Rough figures, taken from calculations and perturbed at random.

The approximate HSE06 prediction for the pair binding energy (n-type limit, E_F = E_c, positive = bound) of Sc on Hf's site next to W on Hf's site in monoclinic HfO2 (P21/c) (remark: some electrons of W_Hf(-3) may be the host's own) is -0.5 eV.
In approximate HSE06, the impurity energy at the interface relative to the Ge interior associated with the Ge/Si(111) heterojunction with Se on an interfacial Ge or Si site (1.95×10¹⁴/cm²) is about -0.17 eV.
Modelling Na as an interstitial at the interface of Si0.75Ge0.25 on Si(110) (1.19×10¹⁴ per cm²) (remark: the alloy is an ordered stand-in) with approximate HSE06, one finds that the E(impurity in Si0.75Ge0.25) − E(impurity in Si) is -0.10 eV.
Note that the approximate r2SCAN+rVV10 interfacial work of separation for fcc platinum(111)/cubic thorium mononitride (111) is 6.1 J/m2.
Note that the approximate HSE06 E(2+/1+) - E_VBM for the (Ti_Al–O_N) defect complex in AlN is about 1.61 eV.
At the approximate r2SCAN level, the E(1-/2-) - E_VBM for the (Be_B–Be_B) defect complex in BN (F-43m) is 1.09 eV.
